1. Sc₄Te₅ (C2/m): ML-DFT (PBEsol) bulk resistivity at room temperature 45.7 micro-ohm cm
2. LiCd₂GaS₄ (I-42m): ML-DFT (r2SCAN) mh 1.04 m_e
3. amorphous B75Si14Al11 oxynitride with 50% N: ML-r2SCAN+rVV10 (remark: a learned potential made the glass) ΔEf -1.74 eV per atom
4. NaGd(SeO4)2 (C2/m): ML-r2SCAN+U modulus of elasticity in shear 22.7 GPa
5. RbNa₂BN₂ (Ama2): ML-SCAN estimated E_gap 2.27 eV
6. Fddd RuAl₂(111)/I4₁/amd ThCl₄(101) stack: ML-r2SCAN+rVV10 with HSE06 band edges hole barrier from the film into the substrate 4.29 eV
7. Sc₃Co₃Al (Cmcm): ML-DFT (r2SCAN) estimated E_gap 0.00 eV
8. amorphous SiNH (atomic ratio Si:N:H = 33:8:59, mass density 1.806 g cm⁻³): ML-r2SCAN+rVV10 (remark: a learned potential made the glass) ΔEf -0.10 eV per atom
9. Th₃Co₃NiGe₆ (P4/mbm): ML-DFT (r2SCAN) (remark: without LO-TO splitting) highest phonon wavenumber at q = 0 (without LO–TO splitting) 282 cm^-1
10. InAlAs (In fraction 0.875)/In₀.₁₂₅Al₀.₈₇₅As₀.₈₁₂₅P₀.₁₈₇₅ heterojunction grown on GaSb(001): ML-HSE06 + spin-orbit coupling (remark: this method failed a lab check) hole barrier from the first layer into the second layer 0.12 eV
11. La4IrS3 (Cmmm): ML-hybrid DFT (HSE06) estimated E_gap 0.00 eV
12. Y8Ga4Si3Ag16Ge9 (Fmm2): ML-DFT (r2SCAN) plasma energy 2.62 eV
13. β-LuInO₃/β-(Al₀.₇₅In₀.₂₅)₂O₃ heterojunction grown on β-Ga₂O₃(−201): an ML model of a dielectric-dependent hybrid + spin-orbit coupling (remark: this method failed a lab check) electron barrier from the first layer into the second layer 0.61 eV
14. KBiTeCl₆ (P-42m): ML-r2SCAN+rVV10 mh 9.5 m_e
15. amorphous Te₀.₃₆Se₀.₃₄Al₀.₂₄Ga₀.₀₆: ML-r2SCAN+rVV10 (remark: a learned potential made the glass) ΔEf -0.45 eV per atom
16. AlAsSb (Sb fraction 0.125)/Al₀.₃₁₂₅Ga₀.₆₈₇₅As₀.₆₈₇₅Sb₀.₃₁₂₅ heterojunction grown on InP(001): ML-HSE06 + spin-orbit coupling (remark: this method failed a lab check) electron barrier from the first layer into the second layer 0.00 eV